Estimated by a model fitted to DFT

## m-hafnia, Ti<sub>Hf</sub>–Fe<sub>Hf</sub>
ML-predicted HSE06 results
remark: shallow levels aren't counted
ε(0/-) − E<sub>v</sub>: 1.14 eV